ML estimates for possibly hypothetical materials (not simulated directly):

Formula & Space group & Case & Functional & Remark & Result \\
\hline
PtSn on ZnO(10-10) & - & - & ML-r2SCAN with HSE06 band edges & this method failed a lab check & electron barrier 0.07 eV \\
(101̄1) NaAg₂AsCl₆ surface & R3, #146 & - & an ML model of the study of adsorption in HSE06+D4 (starting from r2SCAN+rVV10's structures) & - & adsorption energy of CO by HSE06+D4 -0.44 eV \\
film of Mo₃Y on a-ZrO₂, with 7 interfacial O atoms per nm² & - & - & ML-r2SCAN & a learned potential made the glass; this method failed a lab check & effective work function 3.61 eV \\
InS(101)/GdTaO₄(001) & - & - & ML-r2SCAN+rVV10 & this method failed a lab check & work of separation 0.76 J/m² \\
DyCrSeO₆ & Ibam, #72 & absolute temperature 300 K & ML-r2SCAN+U & - & isotopically pure lattice thermal conductivity 8.3 W/(m K) \\
ML HfS₂/PdTe₂ & - & - & ML-r2SCAN+rVV10 with HSE06 band edges & this method failed a lab check & electron barrier 0.29 eV \\
Sc(0001) on Sr-ended SrHfO3(010) (orthorhombic perovskite structure) & - & - & ML-r2SCAN+rVV10 & this method failed a lab check & work of separation 1.48 J/m² \\
Al₈SbAs₇ & F4̄3m, #216 & - & ML-r2SCAN & - & bulk modulus 73 GPa \\